# A fitted model's guesses for possibly hypothetical materials

ML-r²SCAN+rVV10 shifted to the HSE06 gap run on RbCrP2Se3S4 in C2, no. 5 finished: Abbe value = 9.7
ML-r²SCAN+rVV10 run on Mg26BeO27 in Fm-3m finished: mass density = 3.51 g/cm3